Na2MgTe2 [Cmc2_1]; ML-DFT-r2SCAN; predicted VBM–CBM gap 2.66 eV
ordered CdSe0.5S0.5 [P-4m2], fluorine replacing sulfur, Δμ at the growth limit of lowest defect ΔH_f; ML-r2SCAN+rVV10 with HSE06 band edges (remark: further charges may be stable); defect formation energy E^f for a mid-gap Fermi level 0.55 eV
a-Ge8Sb14Te78 (at.%); ML-r2SCAN+rVV10 (remark: a learned potential made the glass); modulus of elasticity in tension 20.4 GPa
AgTa0.75Sb0.25O3/Sr0.5Pb0.5ZrO3 on PbHf0.25Ti0.75O3(001); an ML model of a dielectric-dependent hybrid with spin–orbit coupling (remark: this method failed a lab check); CBO (Sr0.5Pb0.5ZrO3 relative to AgTa0.75Sb0.25O3) 1.32 eV
Li4Ni3Si3Ta2O16 [Cm]; ML-r2SCAN+U; shear modulus 69 GPa
CaYTlS3 [Pnma]; ML-DFT-HSE06; predicted VBM–CBM gap 2.46 eV
YRh/ZnO(000-1) stack; ML-DFT-r2SCAN; energy per unit interface area -2.78 J/m²
V2NbCu3 [Pmma], (011) face; ML-DFT-r2SCAN; surface formation energy 2.20 J/m²